Output of a DFT surrogate for known or invented materials (not simulated directly):

## CaAl2Te4 in P4/nbm, Li on Ca's site
ML-hybrid DFT (HSE06) results
remark: further charges may be stable
(+/0) charge transition level above the VBM: 0.0 eV

## Sr4Sb2O in I4/mmm, Au on Sb's site
ML-r2SCAN+rVV10 with HSE06 band edges results
remark: further charges may be stable
(+/0) charge transition level above the VBM: 0.3 eV

## TiS2 in R-3m, F substituting for S
ML-r2SCAN+rVV10 with HSE06 band edges results
remark: further charges may be stable
(+/0) charge transition level above the VBM: 0.6 eV

## Tb3ONSe2 in C2/m, F substituting for O
ML-r2SCAN with HSE06 band edges results
remark: further charges may be stable; 4f levels left out
(+/0) charge transition level above the VBM: 2.9 eV

## SrBi2B2O7 in R32, Bi on the Sr site
ML-hybrid DFT (HSE06) results
remark: further charges may be stable
(+/0) charge transition level above the VBM: 3.3 eV

## CdTe in P63mc, F substituting for Te
ML-r2SCAN+rVV10 with HSE06 band edges results
remark: further charges may be stable
(+/0) charge transition level above the VBM: 1.3 eV

## Y2Mo4O15 in P21/c, F substituting for O
ML-hybrid DFT (HSE06) results
remark: further charges may be stable
(+/0) charge transition level above the VBM: 3.9 eV

## ordered RbMg0.5Zn0.5P in Ibam, Se substituting for P
ML-hybrid DFT (HSE06) results
remark: further charges may be stable
(+/0) charge transition level above the VBM: 1.9 eV

## ordered Mg0.5Hg0.5Te0.25Se0.75 in C2, Ni substituting for Mg
ML-DD-RSH-CAM results
remark: further charges may be stable
(+/0) charge transition level above the VBM: 0.5 eV

## ordered Mg0.75Zn0.25S in P-43m, Tm substituting for Zn
ML-r2SCAN with HSE06 band edges results
remark: further charges may be stable; 4f levels left out
(+/0) charge transition level above the VBM: 3.9 eV

## BiZn6IO12 in R-3, Al substituting for Zn
ML-DD-RSH-CAM results
remark: further charges may be stable
(+/0) charge transition level above the VBM: 3.3 eV

## HgBe7Te8 in P42/mnm, La on Hg's site
ML-r2SCAN+rVV10 with HSE06 band edges results
remark: further charges may be stable
(+/0) charge transition level above the VBM: 1.5 eV